LiAgCdSnSe₄ (Fdd2)
functional: ML-HSEsol
estimated VBM–CBM gap: 1.54 eV

NiIr5Ga6 (P2/m)
functional: ML-HSE06 hybrid DFT
estimated VBM–CBM gap: 0.00 eV

ZrSe₂S (P2₁/m)
functional: ML-HSE06 with spin-orbit coupling
estimated VBM–CBM gap: 1.10 eV

ZnCr₂(PO₄)₂ (C2/c)
functional: ML-DD-r2SCANH with spin-orbit coupling
estimated VBM–CBM gap: 4.61 eV

NaYbZrSe3 (C2/m)
functional: ML-GW (G0W0@HSE06)
estimated VBM–CBM gap: 0.56 eV

NaBaLaBr₆ (P3̄1c)
functional: ML-HSE06 hybrid DFT
estimated VBM–CBM gap: 5.70 eV

Au₁₇GaAl₁₈Se₃₆ (Amm2)
functional: ML-HSE06 hybrid DFT
estimated VBM–CBM gap: 1.13 eV

Ba3Sr3Ge2N8 (P-1)
functional: ML-HSE06 hybrid DFT
estimated VBM–CBM gap: 2.19 eV

Zn₈Cd₈OTe₈Se₇ (P1)
functional: ML-HSEsol
estimated VBM–CBM gap: 1.29 eV

RbKTeF6 (Pmmn)
functional: ML-HSE06 hybrid DFT
estimated VBM–CBM gap: 6.15 eV

Ba₄As₂O (R3)
functional: ML-HSE06 hybrid DFT
estimated VBM–CBM gap: 1.62 eV

Ba₇Ca₂O₉ (P2/m)
functional: ML-HSE06 hybrid DFT
estimated VBM–CBM gap: 3.35 eV

NaBiSiS₄ (P4/nnc)
functional: ML-HSE06 with spin-orbit coupling
estimated VBM–CBM gap: 1.98 eV

Ti2Al2Sn2CO6 (P21/m)
functional: ML-HSE06 hybrid DFT
estimated VBM–CBM gap: 0.00 eV

CeAgB (P6₃/mmc)
functional: ML-HSE06 hybrid DFT
estimated VBM–CBM gap: 0.00 eV

LiCr2RhO8 (C2/m)
functional: ML-HSE06 hybrid DFT
estimated VBM–CBM gap: 2.04 eV

RbKZnPb (Amm2)
functional: ML-HSE06 hybrid DFT
estimated VBM–CBM gap: 0.45 eV

AlVGe₃₀C₃₂ (P4̄3m)
functional: ML-DD-r2SCANH
estimated VBM–CBM gap: 2.25 eV

CaY2ZrCuO7 (P21/m)
functional: ML-HSE06 hybrid DFT
estimated VBM–CBM gap: 3.18 eV

Ba₁₁Cu₄Sb₃Te₃Se₆ (R3m)
functional: ML-HSE06 hybrid DFT
estimated VBM–CBM gap: 0.13 eV

CrBr₂F₄ (C2/m)
functional: ML-HSE06 hybrid DFT
estimated VBM–CBM gap: 0.00 eV

ordered Cd₀.₂₅Zn₀.₇₅Se (P4̄3m)
functional: ML-HSE06 hybrid DFT
estimated VBM–CBM gap: 2.10 eV

Hf₂GeS₄ (Fd3̄m)
functional: ML-HSE06 hybrid DFT
estimated VBM–CBM gap: 0.00 eV

SrSb₄O₈ (Cm)
functional: ML-HSE06 hybrid DFT
estimated VBM–CBM gap: 3.02 eV